Neural-network predictions for real and hypothetical materials.

Crystal; Space group; System; Functional; Remark; Result
amorphous SiO2/HfO2 gate stack with 75% Ti–25% Pb oxide dipole layer; -; -; ML-DFT (r2SCAN); "a learned potential made the glass; this method failed a lab check; the HfO2 is largely crystalline"; ΔVt -0.30 V
Ge1 O8 Y4; #62; vacancy-mediated germanium self-diffusion, ion charge: 2, path: the easiest; ML-HSE06 on a learned potential's paths; -; migration barrier 1.7 eV
BaTaPS6; C2; -; ML-r²SCAN+rVV10; -; average electron effective mass 1.5 m0
Ni1 S2 Sr1; #166; -; ML-DFT (r2SCAN); -; ion-clamped dielectric constant (r²SCAN) 7.6
Al1 Cu1 Pd2 Zn2; #19; -; ML-DFT (r2SCAN); -; Drude plasma frequency 5.9 eV
As1 Au1 S2 Sr4; #139; absolute temperature 300 K; ML-r²SCAN+rVV10; -; lattice thermal conductivity without isotope scattering 3.2 W m⁻¹ K⁻¹
Ag2 Cu4 S12 Tl6 Zr3; #2; -; ML-r²SCAN+rVV10; -; predicted electronic band gap 1.1 eV
glassy Si–Al–O–N (27 at.% Si, 13.9 at.% Al, 27.2 at.% O and 31.9 at.% N); -; -; ML-r²SCAN+rVV10; a learned potential made the glass; density ρ 2.9 g cm⁻³
1L Bi2Te3/Au (110); -; -; ML-r²SCAN+rVV10; -; unrelaxed work of separation W_sep 0.9 J/m2
monoclinic Ni3Sn4 (001) deposited on orthorhombic Te2SO7 (010); -; -; ML-r²SCAN+rVV10 with HSE06 band edges; this method failed a lab check; φBn 0.6 eV
GaSb (110) with a TaNi2Ga overlayer; -; -; ML-DFT (r2SCAN); -; interfacial energy 0.8 J/m2
ScAu2Ga; P4/mmm; -; ML-DFT (r2SCAN); -; Drude plasma frequency 6.3 eV
β-Al0.25In0.5Ga1.25O3/β-(InxGa1−x)2O3 (x = 0.25) heterojunction on β-In2O3(001); -; -; an ML model of a dielectric-dependent hybrid + spin-orbit coupling; this method failed a lab check; band offset CBM(β-In0.5Ga1.5O3) − CBM(β-Al0.25In0.5Ga1.25O3) -0.2 eV
Cs1 Ge1 Np1 S5 Zn1; #1; silicon replacing neptunium (Si_Np), in the growth limit that most favours this defect; ML-r²SCAN with HSE06 band edges; further charges may be stable; defect formation enthalpy with the Fermi energy at midgap 1.6 eV
rhombohedral BaGeF6 (11-20)/trigonal MgAl2C2 (0001) heterostructure; -; -; ML-r²SCAN+rVV10 with HSE06 band edges; -; band offset VBM(BaGeF6) − VBM(MgAl2C2) -6.9 eV
N2 Nb1 Ta1 Zr2; #11; (10-2)-oriented surface; ML-DFT (r2SCAN); -; O adsorption energy (r2SCAN) -3.4 eV